1. Co4O10SrY3 in #7: ML-r2SCAN+U hole mass 3.7 m_e
2. Al3GaN4 in #6, Sn at the Ga position: ML-r2SCAN with HSE06 band edges (remark: further charges may be stable) transition level above valence band (+1/0) 4.32 eV
3. ScNiBi(110) covered by Ge2ON2(010): ML-r2SCAN+rVV10 with HSE06 band edges valence offset (film less substrate) -2.94 eV
4. Ru7Si8 in #221, (100) face: ML-r2SCAN adsorption energy of O by r2SCAN -0.19 eV